Every entry in this file is a machine-learned estimate of what the listed functional would return, not a calculated or measured result. Some random noise has been added.

The ML-r2SCAN+rVV10 result for the relaxed adhesion energy (work per area to split the interface, minimized over which surface keeps the impurity) of an overlayer of RuAl(110) on YAlO₃(100) (orthorhombic perovskite type) with B at 0.17 monolayer coverage at the buried interface (remark: this method failed a lab check: a work of adhesion's change between two substrates) is 1.7 J/m^2.
Our ML-r2SCAN estimate of the work of separation after relaxation for the Pt(111)/Al₂SiO₅(001) (andalusite type) interface with F at 9.0 atoms per nm² (remark: not checked against measurements) is about 1.2 J/m^2.
For the W(110)/NbO(110) (niobium monoxide type) interface after the addition of 8.0 B atoms per square nanometre (remark: not checked against measurements), the ML-r2SCAN relaxed work of separation (cost per unit area of detaching the film, with the impurity on the more favourable face) is about 3.7 J/m^2.
For the interfacial work of separation for the NiAl(110)/ZrC(001) (rock salt type) interface after the addition of 8.3e14 atoms/cm² of N (remark: not checked against measurements), the ML-r2SCAN value is 1.4 J/m^2.
The predicted relaxed adhesion energy (work per area to split the interface, minimized over which surface keeps the impurity) for the Ba(110)-on-B-ended VB₂(0001) (aluminium diboride type) interface carrying 1.0e15 H atoms per square centimetre (remark: not checked against measurements), using ML-r2SCAN, is about 1.53 J/m^2.
System: the interface between Pt(111) and TiO₂(110) (rutile structure) containing 2.6e14 atoms/cm² of Mg (remark: this method failed a lab check: a work of adhesion's change between two substrates); functional: ML-r2SCAN+rVV10; impurity-modified work of separation: about 1.8 J/m^2.
Evaluating the work of adhesion (energy per area to part the interface into relaxed surfaces, leaving the impurity where the energy is lower) for Al(111) deposited over C impurities at 8.2e14 cm⁻² on SnO₂(110) (rutile type) (remark: not checked against measurements) with ML-r2SCAN gives about 1.1 J/m^2.
For Hf-ended SrHfO₃(101) (orthorhombic perovskite type) coated with TiN(001), with 9.0e14 C atoms per square centimetre at the boundary (remark: not checked against measurements), the relaxed interfacial work of separation at the ML-r2SCAN level of theory is about 0.3 J/m^2.
The ML-r2SCAN data give the work of separation (relaxed separated slabs minus the joined interface, per unit area, with the impurity on its preferred side) for the Cu(001)/MgF₂(110) (rutile type) stack with 5.1 atoms of N per square nanometre between the layers (remark: not checked against measurements) as 0.13 J/m^2.
Applied to Ag(111) deposited over 12.0 atoms of S per square nanometre on ZrO₂(-111) (baddeleyite structure) (remark: this method failed a lab check: a work of adhesion's change between two substrates), ML-r2SCAN+rVV10 gives the relaxed work of separation (impurity left on the energetically preferred surface) as 0.40 J/m^2.
For the relaxed work of separation (impurity left on the energetically preferred surface) of the Ta(110)/C-ended Ti₃AlC(111) (antiperovskite type) boundary decorated with an amount of Cl equivalent to 1/4 ML (remark: this method has passed no lab check, and failed one on pairs that react), ML-r2SCAN+rVV10 yields 2.80 J/m^2.
The work of adhesion (energy per area to part the interface into relaxed surfaces, leaving the impurity where the energy is lower) obtained with ML-r2SCAN+rVV10 for the Rh(001)/Ga₂O₃(100) (β-gallia structure) interface after the addition of N at 8.5 atoms per nm² (remark: this method failed a lab check: a work of adhesion's change between two substrates) is about 0.7 J/m^2.
As for an overlayer of Ir(111) on KCl(001) (rock salt type) with 13.4 H atoms per square nanometre at the buried interface (remark: this method failed a lab check: a work of adhesion's change between two substrates), the separation energy per unit area (after relaxation, impurity kept on the side that minimizes the energy) with ML-r2SCAN+rVV10 comes out at 0.36 J/m^2.
The ML-r2SCAN+rVV10 functional places the work of separation for Ru(0001) deposited over 1.0e15 B atoms per square centimetre on MgO(110) (rock salt type) (remark: this method failed a lab check: a work of adhesion's change between two substrates) at about 3.50 J/m^2.
